A fitted model's guesses for real and hypothetical materials (not first-principles results).

Crystal & Symmetry & Case & Theory & Result \\
\hline
La2InSn2Ge2Rh & Pmmm & (010) surface & ML-PBEsol & electron work function 4.08 eV \\
film of Pb(111) on Ta3N5(110) & - & - & ML-r2SCAN+rVV10 with HSE06 band edges & electron injection barrier 0.28 eV \\
Sr2LaInO5 & Fmmm, #69 & - & ML-r2SCAN & modulus of rigidity 44.3 GPa \\
Sr3MnV4O14 & P1, #1 & - & ML-r2SCAN+U & estimated band-gap energy 2.18 eV \\